Learned estimates of DFT results for known or invented materials

ML-r2SCAN+rVV10 with HSE06 band edges run on Pd(111)/NaCl(110) stack finished: electron barrier = 3.1 eV
ML-hybrid DFT (HSE06) run on GeOCl2 (Pca21), interstitial Cl (remark: further charges may be stable) finished: transition level above valence band (0/-1) = 2.5 eV
ML-r2SCAN+rVV10 run on Pnnm RuAs2(001) on Fm-3m HfO2(111) (remark: this method failed a lab check) finished: work of separation = 1.0 J/m²
ML-r2SCAN+rVV10 run on amorphous Sn0.06Te0.64Se0.3 (remark: a learned potential made the glass) finished: density = 5.5 g/cm³